# Estimates from a network trained on simulations for materials that may not exist (not simulated directly)

Q: What does ML-r²SCAN+rVV10 give for Pmn21 Cu2ZnSiS4(010) on Fm-3m SrS(100)?
A: The interface dipole Δ is 0.97 eV.

Q: What does ML-r2SCAN give for cubic NiFeRh4S8 (F-43m)?
A: The largest spin magnetic moment in an atom-centered sphere is 3.20 μ_B.

Q: What does ML-r²SCAN+U give for CaMn3O4 (Pm-3n)?
A: The average phonon wavenumber is 286 1/cm.

Q: What does ML-r2SCAN give for cubic RhPd7 (Fm-3m)?
A: The imaginary part of the interband dielectric function at 1 eV is 50.0.

Task: estimate the ML-r²SCAN+rVV10 result for cubic Cs6Hf12Ni3N2O13F30 (Fd-3).
Answer: cohesive energy Ec 6.15 eV/atom

Q: What does ML-r2SCAN give for rhombohedral Ag3AsSe3S (R3m)?
A: The atomic volume is 25.3 A^3/atom.

Task: estimate the ML-r²SCAN+U shifted to the HSE06 gap result for orthorhombic Mn7SiO12 (Cmc21).
Answer: birefringence in the long-wavelength limit 0.148

Task: estimate the ML-r2SCAN result for triclinic KPm4ThAsSe7 (P-1).
Answer: B 41 GPa